Surrogate-model predictions

At the ML-predicted r²SCAN+rVV10 level, cubic SrHg (100) on a tetragonal Zr₃Te (110) substrate shows a work of separation of 2.5 J/m².
According to ML-predicted r²SCAN+rVV10, orthorhombic CaTi₂O₄ (010) on a monoclinic As₂Te₃ (100) substrate (remark: this method failed a lab check: work of separation) has a work of separation of 1.17 J/m².
According to ML-predicted r²SCAN+rVV10, Pm-3m NiAl(110) on I4/mcm CuAl2(101) has a work of separation of 2.97 J/m².
According to ML-predicted r²SCAN+rVV10, hexagonal NbGe₂ (0001) on a triclinic Mg₂V₂O₇ (001) substrate (remark: this method failed a lab check: work of separation) has a work of separation of 1.13 J/m².
According to ML-predicted r²SCAN+rVV10, cubic BaMoO₃ (111) on a cubic NdPt₂ (111) substrate has a work of separation of 4.08 J/m².
At the ML-predicted r²SCAN+rVV10 level, rhombohedral Bi (0001) on a cubic PdCu₃ (111) substrate shows a work of separation of 1.34 J/m².
At the ML-predicted r²SCAN+rVV10 level, hexagonal WB₂ (0001) on a monoclinic Te₂O₅ (100) substrate (remark: this method failed a lab check: work of separation) shows a work of separation of 4.02 J/m².
According to ML-predicted r²SCAN+rVV10, hexagonal TaGe₂ (0001) on a hexagonal SrIn₂P₂ (0001) substrate (remark: this method failed a lab check: work of separation) has a work of separation of 1.98 J/m².
At the ML-predicted r²SCAN+rVV10 level, tetragonal ZnAl₂Se₄ (100) on an orthorhombic SiS₂ (010) substrate shows a work of separation of 0.15 J/m².
According to ML-predicted r²SCAN+rVV10, a Fe (110)/LiTaO₃ (101̄0) (lithium niobate structure) stack (remark: this method failed a lab check: a work of adhesion's change between two substrates) has a work of separation of 1.51 J/m².
At the ML-predicted r²SCAN+rVV10 level, a Sn (100)/Ta₂C (0001) (anti-CdI2 structure) stack (remark: this method has passed no lab check, and failed one on pairs that react) shows a work of separation of 3.23 J/m².
At the ML-predicted r²SCAN+rVV10 level, tetragonal CoPt (100) on a cubic LaRu₂ (111) substrate shows a work of separation of 3.6 J/m².
According to ML-predicted r²SCAN+rVV10, tetragonal V₅Si₃ (100) on a cubic TiC (100) substrate has a work of separation of 3.4 J/m².
According to ML-predicted r²SCAN+rVV10, Pb(001) on TaB(101) (CrB structure) (remark: this method has passed no lab check, and failed one on pairs that react) has a work of separation of 1.87 J/m².
According to ML-predicted r²SCAN+rVV10, cubic RbF (100) on a rhombohedral NaInS₂ (101̄4) substrate has a work of separation of 0.47 J/m².
According to ML-predicted r²SCAN+rVV10, cubic HoTe (100) on a cubic Ag (111) substrate has a work of separation of 1.34 J/m².
At the ML-predicted r²SCAN+rVV10 level, cubic HfIr₃ (100) on a hexagonal TlInS₂ (101̄2) substrate (remark: this method failed a lab check: work of separation) shows a work of separation of 2.5 J/m².
At the ML-predicted r²SCAN+rVV10 level, a CuPd (110)/Al-ended Ti₃AlC₂ (0001) (312 MAX structure) stack (remark: this method has passed no lab check, and failed one on pairs that react) shows a work of separation of 3.98 J/m².
At the ML-predicted r²SCAN+rVV10 level, rhombohedral CdCl₂ (0001) on a cubic ScF₃ (110) substrate shows a work of separation of 0.15 J/m².
At the ML-predicted r²SCAN+rVV10 level, cubic ErMg (111) on a rhombohedral PdCoO₂ (0001) substrate shows a work of separation of 5.69 J/m².
According to ML-predicted r²SCAN+rVV10, C2/m Ni3Sn4(001) on P6/mmm AlB2(10-12) has a work of separation of 2.21 J/m².
According to ML-predicted r²SCAN+rVV10, hexagonal Ti₃Al (101̄0) on an orthorhombic FeSe₂ (001) substrate (remark: this method failed a lab check: work of separation) has a work of separation of 3.88 J/m².
According to ML-predicted r²SCAN+rVV10, orthorhombic Nb₂B₃ (010) on a cubic HfN (100) substrate has a work of separation of 5.18 J/m².
At the ML-predicted r²SCAN+rVV10 level, trigonal Ta₂N (112̄1̄) on a tetragonal NbGa₃ (101) substrate shows a work of separation of 3.66 J/m².